# Surrogate-model predictions for real and hypothetical materials

crystal; space group; case; method; remark; result
CoNiGe2; Pmn2_1; -; ML-DFT-r2SCAN; -; bulk modulus B 156 GPa
non-crystalline Hf–Si–Lu–Al–O (16.2 at.% Hf, 11.4 at.% Si, 3.4 at.% Lu, 3.4 at.% Al and 65.5 at.% O); -; -; ML-DFT-r2SCAN; a learned potential made the glass; static dielectric constant 11.2
C5H13NO; P312; T = 300 K; ML-DFT-r2SCAN; -; monoisotopic lattice thermal conductivity 2.13 W/m-K
Nb3Te4 on GaN(000-1); -; -; ML-r²SCAN with HSE06 band edges; this method failed a lab check; Schottky barrier Φn 1.22 eV
LaCuSe2 (010) surface; C2/m; from the bulk band edges; ML-DFT-HSE06; -; E_vac − E_VBM 4.98 eV
ordered TiGe0.25Si1.75; P-1; -; ML-DFT-r2SCAN; -; bulk modulus B 139 GPa
Zr2CuGa2; P4/mbm; -; ML-DFT-r2SCAN; -; estimated bandgap 0.00 eV
Au-doped Al at 450 K; -; -; ML-DFT-r2SCAN; -; free energy of grain boundary segregation -0.46 eV
Tm5Pt3; P6_3/mcm; -; ML-DFT-r2SCAN; 4f levels left out; estimated bandgap 0.00 eV
BaIrAg4; Pmma; Ag and Ir on each other's sites, charge: 0; ML-DFT-r2SCAN; -; ΔE for site exchange of a nearby atom pair 0.07 eV
SrGdAgS3; P2_1; -; ML-DFT-HSE06; -; electronic part of the relative permittivity (εel) 5.71
La2Pt3Zn2; Cmcm; -; ML-DFT-r2SCAN; -; estimated bandgap 0.00 eV
ZnAl2O4(111) with a CaCO3(10-14) overlayer; -; -; ML-r²SCAN+rVV10 with HSE06 band edges; -; valence band offset ΔEv (positive if lower in ZnAl2O4) -0.38 eV
GaB3O6; P6_3mc; -; ML-DFT-r2SCAN; -; ion-clamped dielectric constant (r²SCAN) 2.71
Ca3Se2S; P-3m1; -; ML-r²SCAN and r²SCAN+rVV10; -; static dielectric constant ε0 10.6
Mn-doped Al at 400 K; -; -; ML-DFT-r2SCAN; -; free energy of grain boundary segregation -0.10 eV
Eu22Mg3Zn9As24; Pnma; -; ML-r²SCAN+rVV10; -; unscreened plasma frequency 0.49 eV
Cs7SiAs7S15; P1; -; ML-r²SCAN+rVV10; -; electron band mass 2.13 mₑ
Ca3Ir5In; P-3m1; -; ML-DFT-r2SCAN; -; shear modulus 55 GPa
IrAl3; Cmcm; -; ML-DFT-r2SCAN; -; unscreened plasma frequency 4.28 eV
Se0.44Te0.28Ge0.28 glass; -; -; ML-r²SCAN+rVV10; a learned potential made the glass; modulus of elasticity 17.7 GPa
WCr2Ga; P4/mmm; -; ML-DFT-r2SCAN; -; estimated bandgap 0.00 eV
ScB12 on Si(110); -; -; ML-r²SCAN with HSE06 band edges; this method failed a lab check; Schottky barrier Φn 0.45 eV
Rb18Br5Cl10F3 (11-20) surface; P3_121; from the bulk band edges; ML-DFT-HSE06; -; E_vac − E_VBM 6.22 eV